Estimated by a model fitted to DFT

At the ML-estimated r2SCAN+rVV10 level, the LaGa2(10-11)/AgInS2(110) interface (remark: this method failed a lab check: work of separation) shows a work of separation of 1.45 J m-2.
According to ML-estimated r2SCAN+rVV10, the Ti3Se4(10-10)/SrPd2(111) interface has a work of separation of 1.72 J m-2.
According to ML-estimated r2SCAN+rVV10, Fm-3m Co(111) on P-62m Pd2Ge(11-21) has a work of separation of 3.28 J m-2.
At the ML-estimated r2SCAN+rVV10 level, the Fe(110)–Al-terminated AlB2(0001) interface (remark: this method has passed no lab check, and failed one on pairs that react) shows a work of separation of 4.39 J m-2.
According to ML-estimated r2SCAN+rVV10, the Ti2O(0001)/NiSb(10-10) interface has a work of separation of 2.96 J m-2.
At the ML-estimated r2SCAN+rVV10 level, the VTc(111)/Nb3Te4(10-10) interface shows a work of separation of 3.03 J m-2.
According to ML-estimated r2SCAN+rVV10, the SnNb2O6(100)/PbBr2(001) interface has a work of separation of 0.23 J m-2.
According to ML-estimated r2SCAN+rVV10, the K(110)/LuRh2(100) interface has a work of separation of 1.27 J m-2.
According to ML-estimated r2SCAN+rVV10, the MgAg(110)/RuSb2(110) interface (remark: this method failed a lab check: work of separation) has a work of separation of 1.57 J m-2.
According to ML-estimated r2SCAN+rVV10, the LiPb(10-11)/Ta6S(001) interface has a work of separation of 2.51 J m-2.
At the ML-estimated r2SCAN+rVV10 level, the FeNi3(100)/CuAu(001) interface shows a work of separation of 4 J m-2.
According to ML-estimated r2SCAN+rVV10, the Pb(111)/InSb(110) interface (remark: this method failed a lab check: work of separation) has a work of separation of 0.67 J m-2.
At the ML-estimated r2SCAN+rVV10 level, the YGe(111)/Ac(110) interface shows a work of separation of 1.42 J m-2.
According to ML-estimated r2SCAN+rVV10, Pd(111) on Mo-ended Mo3Si(110) (A15 structure) (remark: this method has passed no lab check, and failed one on pairs that react) has a work of separation of 4.61 J m-2.
According to ML-estimated r2SCAN+rVV10, the LiGa(100)/Pd3Sn(100) interface has a work of separation of 3.23 J m-2.
At the ML-estimated r2SCAN+rVV10 level, the Pd(001)–quartz-structured GeO2(0001) interface (remark: this method failed a lab check: a work of adhesion's change between two substrates) shows a work of separation of 0.55 J m-2.